# Values estimated by a neural network (not simulated directly)

ML-r²SCAN predicts that the (001) surface of Gd5Y3O12 (C2/c) has a surface energy of 1.2 J/m².